compound & theory & energy per unit interface area [J/m2] \\
\hline
Ca in contact with Ga2AsSb (110) & ML-DFT-r2SCAN & -2.99 \\